Estimated by a model fitted to DFT

The first-neighbour pair formed by Si on the Ga sublattice and Ni on the Ga sublattice in wurtzite GaN was studied in ML-estimated HSE06, where its pair binding energy for a Fermi level at the conduction band's bottom equals 0.46 eV. Ag on Zr's site next to Ba on Zr's site in monoclinic ZrO2 in P21/c was studied in ML-HSE06, where its stabilization energy of the pair in Ag_Zr(0) + Ba_Zr(0) → Ag_Zr–Ba_Zr(0) equals 1.37 eV. Within ML-estimated HSE06, a complex of the Mn_i defect and interstitial H at nearest-neighbour separation in silicon is found to have a binding energy of the pair in charge state +1 of 1.93 eV. Al on Ti's site next to Sb on Ti's site in tetragonal SrTiO3 in I4/mcm was studied in ML-HSE06, where its neutral binding energy equals 3.01 eV. Within estimated HSE06, the Hf_Si-Si_i pair in α-quartz SiO2 is found to have a pair binding energy (Hf_Si(0) + Si_i(0) → Hf_Si–Si_i(0)) of 0.93 eV. Within estimated HSE06, Y at a site normally held by Hf next to a single Ag atom replacing Hf in polar orthorhombic HfO2 is found to have a binding energy (Fermi level at the host's own trapped hole's level) of 0.59 eV. Within estimated HSE06, the Mg_Al-Si_O complex in sapphire (Al2O3) is found to have a binding energy evaluated at the valence band's top of 2.29 eV. A H_i interstitial beside W replacing an Al atom in zinc-blende AlAs was studied in estimated HSE06 (remark: shallow levels aren't counted), where its (0/-1) level measured from the valence band maximum equals 1.92 eV.